Surrogate-model predictions

{"formula": "periclase (MgO)", "case": "complex of Be substituting for Mg and the Ni interstitial at nearest-neighbour separation", "xc": "surrogate HSE06", "remark": "shallow levels aren't counted", "ε(-1/-2) above the valence band maximum [eV]": 6.41}
{"formula": "monoclinic ZrO2", "sg": "P21/c", "case": "complex of a selenium atom occupying an oxygen site and a Zr_i interstitial", "xc": "surrogate HSE06", "binding energy (attraction positive) for Se_O(0) + Zr_i(+2) → Se_O–Zr_i(+2) [eV]": 0.47}
{"formula": "polar orthorhombic HfO2", "case": "Mg_Hf-Ni_i pair", "xc": "surrogate HSE06", "remark": "shallow levels aren't counted", "ε(-2/-4) − E_V [eV]": 5.76}
{"formula": "θ-Al2O3", "sg": "C2/m", "case": "complex of P occupying one O site and Sb on the Al sublattice at nearest-neighbour separation", "xc": "ML-estimated HSE06", "complex binding energy, P_O(+1) + Sb_Al(+2) → P_O–Sb_Al(+3) [eV]": -0.4}
{"formula": "cubic CdTe", "case": "interstitial Ni atom directly beside the F interstitial", "xc": "ML-predicted HSE06", "remark": "shallow levels aren't counted", "ε(+1/0) − E_V [eV]": 0.67}
{"formula": "cuprite Cu2O", "case": "C occupying one O site as a nearest neighbour of C at a site normally held by Cu", "xc": "ML-HSE06", "binding energy (positive if they attract) (C_Cu(0) + C_O(-1) → C_Cu–C_O(-1)) [eV]": 2.43}
{"formula": "4H-SiC", "sg": "P63mc", "case": "F on C's site next to Nb on Si's site", "xc": "surrogate HSE06", "binding energy of the complex formed via F_C(-1) + Nb_Si(-1) → F_C–Nb_Si(-2) [eV]": 2.2}
{"formula": "ZnTe", "case": "Ti atom at an interstitial site [+4], zinc-blende", "xc": "estimated r2SCAN", "activation energy for migration [eV]": 1.57}
{"formula": "hexagonal BN", "case": "Al on B's site next to interstitial K", "xc": "estimated HSE06", "complex binding energy for total charge -1 [eV]": 3.38}
{"formula": "hexagonal GaN", "case": "C on N's site next to P on Ga's site", "xc": "ML-HSE06", "binding energy associated with C_N(-1) + P_Ga(+2) → C_N–P_Ga(+1) [eV]": 1.74}
{"formula": "YOF", "sg": "R-3m", "case": "interstitial Ta diffusion, rhombohedral, charge +5", "xc": "ML-estimated r2SCAN", "migration barrier [eV]": 2.37}
{"formula": "wurtzite ZnO", "sg": "P63mc", "case": "In-on-Zn substitution immediately neighbouring a single Ti atom replacing Zn", "xc": "surrogate HSE06", "binding energy of the neutral pair [eV]": -0.26}
{"formula": "silicon", "case": "silver replacing a silicon atom next to substitutional nitrogen on the silicon sublattice", "xc": "estimated HSE06", "remark": "shallow levels aren't counted", "transition level above valence band (0/-1) [eV]": 0.68}
{"formula": "Sc2O3", "case": "Cl_O-V_O pair with charge +3, bixbyite", "xc": "surrogate r2SCAN", "migration barrier [eV]": 1.83}
{"formula": "HfZrO4", "sg": "Pc", "case": "Lu on Hf's site next to interstitial O, an ordered alloy", "xc": "surrogate HSE06", "energy lowering upon pairing, Lu_Hf(-1) + O_i(0) → Lu_Hf–O_i(-1) [eV]": 0.26}
{"formula": "hafnon, HfSiO4", "case": "Cl replacing an O atom next to Zn substituting for Hf", "xc": "surrogate HSE06", "binding energy for Cl_O(+1) + Zn_Hf(0) → Cl_O–Zn_Hf(+1) [eV]": 1.57}
{"formula": "Si2N2O", "sg": "Cmc21", "case": "first-neighbour pair formed by substitutional O on the N site and the Mg_Si substitutional defect", "xc": "ML-estimated HSE06", "Fermi-level-dependent binding energy at the valence band's top [eV]": 1}
{"formula": "α-quartz SiO2", "case": "nearest-neighbour pair of C on the Si sublattice and Na at a site normally held by Si", "xc": "estimated HSE06", "binding energy associated with C_Si(0) + Na_Si(-2) → C_Si–Na_Si(-2) [eV]": 1.46}
{"formula": "β-Si3N4", "sg": "P63/m", "case": "P on Si's site next to interstitial C", "xc": "estimated HSE06", "pair binding energy at total charge +3 [eV]": -1.31}
{"formula": "zinc-blende InP", "case": "complex of Mg occupying one In site and one Te atom in place of a host P atom at nearest-neighbour separation", "xc": "estimated HSE06", "binding energy of the 0 complex [eV]": 0.52}
{"formula": "crystalline InGaZnO4, with Ga and Zn ordered in rows", "case": "Be_Zn-V_Zn complex", "xc": "ML-predicted HSE06", "binding energy (positive if they attract) (Be_Zn(0) + v_Zn(-1) → Be_Zn–v_Zn(-1)) [eV]": 0.4}
{"formula": "ZrSiO4", "case": "As(O) diffusing via V(O), q = -1, zircon-type", "xc": "ML-predicted r2SCAN", "long-range migration barrier [eV]": 3.92}
{"formula": "GaAs", "sg": "F-43m", "case": "W(i) carrying total charge +3, zinc-blende", "xc": "ML-estimated r2SCAN", "diffusion barrier [eV]": 1.77}
{"formula": "SiGe, ordered as zinc blende (the real alloy is random)", "case": "nearest-neighbour pair of a vacancy on the Ge sublattice and an extra Fe atom between lattice sites", "xc": "ML-estimated HSE06", "remark": "shallow levels aren't counted", "E(-1/-2) − E_VBM [eV]": 0.7}
{"formula": "InGaAs2", "case": "interstitial Sr atom carrying total charge +2, ordered zinc-blende", "xc": "ML-predicted r2SCAN", "migration barrier [eV]": 1.21}
{"formula": "C", "sg": "Fd-3m", "case": "Bi_C-H_i pair", "xc": "surrogate HSE06", "neutral complex dissociation energy [eV]": 2.04}
{"formula": "cassiterite (SnO2)", "case": "As on O's site next to a vacancy of Sn", "xc": "surrogate HSE06", "pair binding energy (As_O(+4) + v_Sn(0) → As_O–v_Sn(+4)) [eV]": 7.91}
{"formula": "bixbyite In2O3", "case": "C_int with charge 0", "xc": "ML-predicted HSE06", "rate-limiting migration barrier [eV]": 2.07}
{"formula": "2H-MoS2", "sg": "P63/mmc", "case": "single F atom replacing S directly beside Ba at a site normally held by Mo", "xc": "ML-predicted HSE06", "binding energy with pair and constituents neutral [eV]": 2.24}
{"formula": "ceria (CeO2)", "case": "Ge substituting for Ce as a nearest neighbour of substitutional Zr on the Ce site", "xc": "ML-predicted HSE06", "binding energy (positive if they attract) (Ge_Ce(-2) + Zr_Ce(0) → Ge_Ce–Zr_Ce(-2)) [eV]": 0.2}
{"formula": "BAs", "case": "B-site Ni with an adjacent B vacancy, q = 0, zinc-blende", "xc": "ML-HSE06", "energy barrier for diffusion (excluding formation) [eV]": 3.42}
{"formula": "bulk 2H-WSe2", "case": "cobalt interstitial next to a chromium atom at an interstitial site", "xc": "estimated HSE06", "remark": "shallow levels aren't counted", "+2/+1 level, VBM-referenced [eV]": 0.69}